crystal, space group, system, functional, remark, result
CdCeCsSe₃, No. 63, T = 300 K, ML-r2SCAN+rVV10, -, lattice thermal conductivity (c) 1.1 W/(m K)
P8H8Br2CoN4, I4122, -, ML-r2SCAN+rVV10, -, vibrational free energy (100 K) 147 meV/atom
Cu2RhGa, P4/mmm, -, ML-r²SCAN, -, spin polarisation at Fermi level 4 %
InAg₂Mg, No. 225, -, ML-r²SCAN, -, resistivity times mean free path 12 ×10⁻¹⁶ Ω m²
NaLiGeO₃, No. 33, -, ML-r²SCAN, -, vibrational free energy (600 K) -38 meV/atom
SnScSe₃, No. 148, -, ML-r2SCAN+rVV10, -, distance to the next valence band 0.98 eV
HfHo, No. 221, -, ML-r²SCAN, -, interband ε2 (1 eV) 31
YRuO3, Pnma, (010) surface, ML-r²SCAN, -, tensile surface stress averaged over directions 0.9 N/m
N₂₂H₄F₈O₂, No. 2, -, ML-r2SCAN + spin-orbit coupling, -, conduction spin splitting 0 meV
Ir₄Ni₇LaO₂₂, No. 173, -, ML-r²SCAN, -, largest atomic moment 1.3 μB
AlEu₃P₃, No. 62, -, ML-r2SCAN+rVV10, -, net magnetic moment 2.34 μB/atom
a-InGaS (atomic ratio In:Ga:S = 32:31:37), -, -, ML-r2SCAN+rVV10, a learned potential made the glass, mean bond length 2.55 Å
ordered Al₀.₁₂₅Ga₀.₈₇₅RuPt, No. 44, -, ML-r²SCAN, -, reflectance (450 nm) 56 %
Ag₃Ga₁₂Mg, No. 123, -, ML-r²SCAN, -, reflectance (633 nm) 87 %
Ta₂Sc₂Rb₆GeSe₁₃, No. 2, -, ML-r2SCAN+rVV10, -, density 4.6 g/cm³
Mg2Zn6Ga, P-3m1, -, ML-r²SCAN, -, volume 16 Å³/atom